Estimates for ideal, clean interfaces

crystal & functional & remark & interfacial work of separation [J m⁻²] \\
\hline
I4/mmm NbGa$_{3}$(112)/Pm-3m RuAl(110) interface & ML-r2SCAN+rVV10 & - & 3.78 \\
Pm-3m MgPd(110)/P6$_{3}$/mmc La(0001) interface & ML-r2SCAN+rVV10 & - & 2.12 \\
P4/mmm CoPt(001)/Fm-3m ErSb(100) interface & ML-r2SCAN+rVV10 & - & 2.84 \\
Fm-3m Ir(111)/Fd-3m ZnAl$_{2}$S$_{4}$(110) interface & ML-r2SCAN+rVV10 & this method failed a lab check: work of separation & 1.56 \\
NiAl(110) bonded to Pd$_{2}$Si(0001) & ML-r2SCAN+rVV10 & this method has passed no lab check, and failed one on pairs that react & 2.97 \\
P6/mmm LaGa$_{2}$(10-12)/Pm-3m VTc(100) interface & ML-r2SCAN+rVV10 & - & 3.57 \\
P63/mmc Ti(10-10) on Pm-3m ZrIr3(111) & ML-r2SCAN+rVV10 & - & 5.69 \\
F-43m ScAuSn(110)/Cmcm Ta$_{3}$N$_{5}$(023) interface & ML-r2SCAN+rVV10 & - & 1.73 \\
Fm-3m Th(110) on Pnma Ca2Si(011) & ML-r2SCAN+rVV10 & this method failed a lab check: work of separation & 1.31 \\
Pm-3m TlCl(110)/Pnma LaCrO3(100) junction & ML-r2SCAN+rVV10 & - & 0.79 \\
CuPd(110) bonded to CoSi$_{2}$(111) & ML-r2SCAN+rVV10 & this method has passed no lab check, and failed one on pairs that react & 3.69 \\
Pnnm Bi$_{2}$O$_{2}$S(110)/R-3m LaCuO$_{2}$(01-12) interface & ML-r2SCAN+rVV10 & - & 0.99 \\
P6$_{3}$/mcm Hf$_{5}$Ge$_{3}$(10-10)/Fd-3m LaRh$_{2}$(100) interface & ML-r2SCAN+rVV10 & - & 3.79 \\
P4/mcc NbTe$_{4}$(110)/Im-3m Mo(110) interface & ML-r2SCAN+rVV10 & - & 2.3 \\
Im-3m Fe(110)/P2$_{1}$2$_{1}$2$_{1}$ BaGeO$_{3}$(001) interface & ML-r2SCAN+rVV10 & this method failed a lab check: work of separation & 0.73 \\
P63/mmc Ru(0001) on Fm-3m Ar(100) & ML-r2SCAN+rVV10 & this method failed a lab check: work of separation & 0.17 \\
P6$_{3}$/mcm Y$_{5}$Ge$_{3}$(0001)/Fm-3m GeTe(111) interface & ML-r2SCAN+rVV10 & this method failed a lab check: work of separation & 2.3 \\
Fd-3m ZrMo$_{2}$(100)/P4$_{2}$/nmc ZrO$_{2}$(100) interface & ML-r2SCAN+rVV10 & this method failed a lab check: work of separation & 2.38 \\
Pnnm OsP2(101) on I-42d ZnGeAs2(100) & ML-r2SCAN+rVV10 & - & 1.75 \\
P63/mmc Pt2B(10-10) on Pnnm CuSe2(010) & ML-r2SCAN+rVV10 & - & 1.19 \\
Cmcm CrB(010) on P42/nmc HfO2(001) & ML-r2SCAN+rVV10 & this method failed a lab check: work of separation & 2.22 \\
Fm-3m Pd(111) on Pm-3m LaPb3(111) & ML-r2SCAN+rVV10 & - & 2.98 \\
Rh(111) on N-ended TaN(11−21) (ε-TaN structure) & ML-r2SCAN+rVV10 & this method has passed no lab check, and failed one on pairs that react & 3.52 \\
R-3c Ni$_{3}$C(01-12)/Cmcm CrB(021) interface & ML-r2SCAN+rVV10 & - & 6.16 \\
Pm-3m LaSn3(110) on Im-3m Ta(100) & ML-r2SCAN+rVV10 & - & 3.19 \\
C2/m NbSb$_{2}$(10-1)/P6$_{3}$/mmc Os(10-10) interface & ML-r2SCAN+rVV10 & - & 2.76 \\
Pm-3m Ti$_{3}$AlC(110)/P6$_{3}$/mmc AgAlO$_{2}$(10-10) interface & ML-r2SCAN+rVV10 & this method failed a lab check: work of separation & 3.49 \\
Fm-3m GdSb(100)/R-3m Bi$_{4}$Se$_{3}$(0001) interface & ML-r2SCAN+rVV10 & - & 0.7 \\
Im-3m W(100)/I4$_{1}$md TaP(103) interface & ML-r2SCAN+rVV10 & - & 4.42 \\
P-6m2 WC(10-10) on F-43m NbRuSb(110) & ML-r2SCAN+rVV10 & this method failed a lab check: work of separation & 3.88 \\
V(110) bonded to Y$_{2}$SiO$_{5}$(−111) & ML-r2SCAN+rVV10 & this method failed a lab check: a work of adhesion's change between two substrates & 1.59 \\
P4/mbm Hf3Si2(100) on Fm-3m ThN(100) & ML-r2SCAN+rVV10 & - & 2.97 \\